Estimated by a model fitted to DFT

formula	space group	case	functional	pair binding energy for p-type limit, EF = Ev (positive if bound) [eV]
4H-SiC	P63mc	Ga on C's site next to interstitial H	ML-DFT-HSE06	0.3